Surrogate-model predictions

- diamond-cubic Si (space group Fd$\bar{3}$m, no. 227), Zr hopping between interstitial positions, q=+1: surrogate HSE06 migration barrier 2.3 eV
- HfO$_{2}$ (space group Pca2$_{1}$, no. 29), Nb substitutional on Hf complexed with a Ta substitutional on Hf (NbHf–TaHf): ML-estimated HSE06 binding energy (positive if they attract) (Nb_Hf(-2) + Ta_Hf(-4) → Nb_Hf–Ta_Hf(-6)) -0.38 eV
- HfO$_{4}$Si (space group I4$_{1}$/amd, no. 141), Ag substitutional on Si complexed with a Re substitutional on Hf (AgSi–ReHf): ML-predicted HSE06 binding energy (positive if they attract) (Ag_Si(-3) + Re_Hf(-3) → Ag_Si–Re_Hf(-6)) -1.77 eV
- 4H-CSi (space group P6$_{3}$mc, no. 186), Ag substitutional on C complexed with Cr in an interstitial position ($\mathrm{Ag_{C}}$–$\mathrm{Cr_{i}}$): ML-estimated HSE06 binding energy (positive if they attract) (Ag_C(-1) + Cr_i(+1) → Ag_C–Cr_i(0)) 2.42 eV
- HfZrO4 (space group Pc), Li on Hf's site next to a vacancy of O, an ordered alloy: ML-predicted HSE06 binding energy (positive if they attract) (Li_Hf(-3) + v_O(+2) → Li_Hf–v_O(-1)) 2.21 eV
- α-Al2O3 (space group R-3c), B on Al's site next to W on Al's site: surrogate HSE06 (remark: shallow levels aren't counted) transition level above valence band (+2/+1) 3.53 eV
- wurtzite GaN (space group P6$_{3}$mc, no. 186), Ag substitutional on Ga complexed with a S substitutional on N (AgGa–SN): estimated HSE06 binding energy (positive if they attract) (between neutral defects) 3.26 eV
- beta-Ga$_{2}$O$_{3}$ (space group C2/m, no. 12), Mo substitutional on Ga complexed with a Sr substitutional on Ga (MoGa–SrGa): ML-estimated HSE06 binding energy (positive if they attract) (Mo_Ga(+1) + Sr_Ga(-1) → Mo_Ga–Sr_Ga(0)) 0.51 eV
- quartz (O$_{2}$Si) (space group P3$_{2}$21, no. 154), Cd substitutional on Si complexed with a F substitutional on O (CdSi–FO): ML-predicted HSE06 binding energy (positive if they attract) (Cd_Si(-1) + F_O(+1) → Cd_Si–F_O(0)) 2.85 eV
- monoclinic ZrO2 (space group P21/c), Ga on O's site next to Re on Zr's site: ML-HSE06 binding energy (positive if they attract) (Ga_O(+1) + Re_Zr(+1) → Ga_O–Re_Zr(+2)) 1.42 eV
- h-BN, Ga substitutional on N complexed with a Si substitutional on B (GaN–SiB): ML-predicted HSE06 (remark: shallow levels aren't counted) transition level above valence band (-1/-3) 5.43 eV
- wurtzite AlN (space group P6$_{3}$mc, no. 186), Hf hopping between interstitial positions, q=+4: ML-predicted HSE06 migration barrier 1.88 eV